Q: What does ML-DFT (r2SCAN) give for non-crystalline La-Si-O-N (cation ratio La:Si = 57:43, N/(N+O) = 0.13) (remark: a learned potential made the glass)?
A: The energy of formation (E_form) is -3.16 eV per atom.

Task: estimate the ML-r²SCAN+D3 result for non-crystalline Si–As–Se (8 at.% Si, 35 at.% As and 57 at.% Se) (remark: a learned potential made the glass).
Answer: energy of formation (E_form) -0.11 eV per atom

Q: What does ML-r²SCAN+D3 give for amorphous Ge32Y8Se60 (remark: a learned potential made the glass)?
A: The energy of formation (E_form) is -0.35 eV per atom.

Q: What does ML-DFT (r2SCAN) give for amorphous Si54Ta46 oxide (remark: a learned potential made the glass)?
A: The energy of formation (E_form) is -2.92 eV per atom.

Q: What does ML-DFT (r2SCAN) give for non-crystalline Si-Sc-Sr-O-N (cation ratio Si:Sc:Sr = 50:31:19, N/(N+O) = 0.25) (remark: a learned potential made the glass)?
A: The energy of formation (E_form) is -2.76 eV per atom.

Q: What does ML-DFT (r2SCAN) give for amorphous Si66Mg34 oxynitride with 30% N (remark: a learned potential made the glass)?
A: The energy of formation (E_form) is -2.31 eV per atom.

Q: What does ML-DFT (r2SCAN) give for amorphous Si45Al35Y20 oxide (remark: a learned potential made the glass)?
A: The energy of formation (E_form) is -3.17 eV per atom.

Task: estimate the ML-DFT (r2SCAN) result for non-crystalline Si-Al-Sc-O-N (cation ratio Si:Al:Sc = 55:35:10, N/(N+O) = 0.14) (remark: a learned potential made the glass).
Answer: energy of formation (E_form) -2.75 eV per atom

Q: What does ML-DFT (r2SCAN) give for non-crystalline Ba-Si-Al-O-N (cation ratio Ba:Si:Al = 39:32:29, N/(N+O) = 0.08) (remark: a learned potential made the glass)?
A: The energy of formation (E_form) is -2.97 eV per atom.

Q: What does ML-DFT (r2SCAN) give for amorphous Al36Ti35Sb29 oxide (remark: a learned potential made the glass)?
A: The energy of formation (E_form) is -2.68 eV per atom.

Task: estimate the ML-r²SCAN+D3 result for non-crystalline Si–As–Se (22 at.% Si, 11 at.% As and 67 at.% Se) (remark: a learned potential made the glass).
Answer: energy of formation (E_form) -0.27 eV per atom

Q: What does ML-r²SCAN+D3 give for non-crystalline Ga–Ge–Si–Te–Se (4 at.% Ga, 22 at.% Ge, 7 at.% Si, 19 at.% Te and 48 at.% Se) (remark: a learned potential made the glass)?
A: The energy of formation (E_form) is -0.19 eV per atom.

Q: What does ML-r²SCAN+D3 give for non-crystalline Ga–Ge–Si–S (13 at.% Ga, 21 at.% Ge, 17 at.% Si and 49 at.% S) (remark: a learned potential made the glass)?
A: The energy of formation (E_form) is -0.36 eV per atom.

Task: estimate the ML-DFT (r2SCAN) result for non-crystalline SiSrAlOx (Si:Sr:Al = 53:39:8) (remark: a learned potential made the glass).
Answer: energy of formation (E_form) -3.13 eV per atom

Q: What does ML-r²SCAN+D3 give for non-crystalline Ge–As–Te (28 at.% Ge, 26 at.% As and 46 at.% Te) (remark: a learned potential made the glass)?
A: The energy of formation (E_form) is 0.09 eV per atom.

Q: What does ML-r²SCAN+D3 give for amorphous As18Ga69Se13 (remark: a learned potential made the glass)?
A: The energy of formation (E_form) is -0.37 eV per atom.

Task: estimate the ML-DFT (r2SCAN) result for non-crystalline GaTaOx (Ga:Ta = 78:22) (remark: a learned potential made the glass).
Answer: energy of formation (E_form) -2.45 eV per atom

Task: estimate the ML-r²SCAN+D3 result for non-crystalline Ga–Ge–As–Se (19 at.% Ga, 11 at.% Ge, 22 at.% As and 48 at.% Se) (remark: a learned potential made the glass).
Answer: energy of formation (E_form) -0.28 eV per atom

Q: What does ML-DFT (r2SCAN) give for non-crystalline TaAlSrSiOx (Ta:Al:Sr:Si = 46:36:10:8) (remark: a learned potential made the glass)?
A: The energy of formation (E_form) is -3.07 eV per atom.

Q: What does ML-r²SCAN+D3 give for non-crystalline As–Sb–Te–Se (15 at.% As, 9 at.% Sb, 19 at.% Te and 57 at.% Se) (remark: a learned potential made the glass)?
A: The energy of formation (E_form) is 0.00 eV per atom.

Q: What does ML-DFT (r2SCAN) give for non-crystalline Si-Ta-O-N (cation ratio Si:Ta = 85:15, N/(N+O) = 0.21) (remark: a learned potential made the glass)?
A: The energy of formation (E_form) is -2.43 eV per atom.

Task: estimate the ML-DFT (r2SCAN) result for amorphous Si78Al12Sc10 oxide (remark: a learned potential made the glass).
Answer: energy of formation (E_form) -2.99 eV per atom

Q: What does ML-DFT (r2SCAN) give for non-crystalline Si-Al-Ti-O-N (cation ratio Si:Al:Ti = 86:7:7, N/(N+O) = 0.35) (remark: a learned potential made the glass)?
A: The energy of formation (E_form) is -2.19 eV per atom.

Q: What does ML-DFT (r2SCAN) give for non-crystalline YAlSiTaOx (Y:Al:Si:Ta = 43:31:15:11) (remark: a learned potential made the glass)?
A: The energy of formation (E_form) is -3.38 eV per atom.

Q: What does ML-r²SCAN+D3 give for non-crystalline Ge–Si–As–Se (50 at.% Ge, 13 at.% Si, 14 at.% As and 23 at.% Se) (remark: a learned potential made the glass)?
A: The energy of formation (E_form) is -0.05 eV per atom.

Task: estimate the ML-r²SCAN+D3 result for non-crystalline Ga–Te–S (25 at.% Ga, 45 at.% Te and 30 at.% S) (remark: a learned potential made the glass).
Answer: energy of formation (E_form) -0.29 eV per atom

Task: estimate the ML-r²SCAN+D3 result for non-crystalline Ge–As–Se (4 at.% Ge, 61 at.% As and 35 at.% Se) (remark: a learned potential made the glass).
Answer: energy of formation (E_form) 0.03 eV per atom

Q: What does ML-DFT (r2SCAN) give for non-crystalline Si-La-O-N (cation ratio Si:La = 72:28, N/(N+O) = 0.17) (remark: a learned potential made the glass)?
A: The energy of formation (E_form) is -2.80 eV per atom.

Task: estimate the ML-DFT (r2SCAN) result for non-crystalline Ti-Si-Al-O-N (cation ratio Ti:Si:Al = 47:37:16, N/(N+O) = 0.2) (remark: a learned potential made the glass).
Answer: energy of formation (E_form) -2.56 eV per atom

Q: What does ML-DFT (r2SCAN) give for amorphous Si76La24 oxide (remark: a learned potential made the glass)?
A: The energy of formation (E_form) is -3.11 eV per atom.

Task: estimate the ML-DFT (r2SCAN) result for amorphous As56Y32Ti8Ta4 oxide (remark: a learned potential made the glass).
Answer: energy of formation (E_form) -2.64 eV per atom

Q: What does ML-DFT (r2SCAN) give for amorphous La45Si29Y19Ti7 oxide (remark: a learned potential made the glass)?
A: The energy of formation (E_form) is -3.47 eV per atom.